Neural-network predictions for possibly hypothetical materials:

ML-r²SCAN with HSE06 band edges run on zirconium tungstate [P3̄1c, #163], O interstitial (Oᵢ), at the chemical potential limit most favorable to the defect (remark: further charges may be stable) finished: defect formation enthalpy with the Fermi energy at midgap = 2.34 eV
ML-r²SCAN with HSE06 band edges run on InAlAs₂(001) covered by RuGa (remark: this method failed a lab check) finished: Ec − EF at the interface = 0.63 eV
ML-r²SCAN with HSE06 band edges run on boron phosphide [P6₃mc, #186], missing P atom (VP), at the chemical potential limit most favorable to the defect (remark: further charges may be stable) finished: defect formation enthalpy with the Fermi energy at midgap = 4.66 eV
ML-r²SCAN run on NiRh₂Au₂PtZn₄ [P4/mmm, #123] finished: predicted VBM–CBM gap = 0.00 eV